Estimated by a model fitted to DFT

film of palladium(111) on copper monotelluride (001) by ML-estimated r2SCAN+rVV10 → work of separation 1.6 J/m²
film of α-W(110) on RbPrSe₂(101̄1) by ML-estimated r2SCAN+rVV10 (remark: this method failed a lab check: work of separation) → work of separation 1.1 J/m²
film of lead(111) on nickel(100) by ML-estimated r2SCAN+rVV10 → work of separation 2.8 J/m²
film of BaMoO₃(100) on NaScO₂(101̄4) by ML-estimated r2SCAN+rVV10 (remark: this method failed a lab check: work of separation) → work of separation 1.2 J/m²